Machine-learning estimates, not calculations

Zr2Ni(110) (I4/mcm)/ZrTe(10-10) (P-6m2) by ML-estimated r²SCAN+rVV10 → work per unit area to separate the interface into two free surfaces 2.13 J m⁻²
P4/mmm NbRu(111) on Fm-3m PtIn2(110) by ML-estimated r²SCAN+rVV10 → work per unit area to separate the interface into two free surfaces 3.13 J m⁻²